Surrogate-model predictions

We ran ML-predicted r2SCAN+rVV10 on AuSn (0001) [P6<sub>3</sub>/mmc] on top of NiSb (10-11) [P6<sub>3</sub>/mmc] and found that its work per unit area to separate the interface into two free surfaces is 2.14 J m⁻².
When Fd-3m ZrMo2(100) on Pm-3m Fe4N(100) is calculated with ML-predicted r2SCAN+rVV10, the work per unit area to separate the interface into two free surfaces is 4.85 J m⁻².
We ran ML-predicted r2SCAN+rVV10 on P21/c LaTaO4(100) on P2/c YTaO4(001) and found that its work per unit area to separate the interface into two free surfaces is 1.04 J m⁻².
We ran ML-predicted r2SCAN+rVV10 on Pm-3m NbIr3(111) on P63/mmc Na3P(0001) (remark: this method failed a lab check: work of separation) and found that its work per unit area to separate the interface into two free surfaces is 1.78 J m⁻².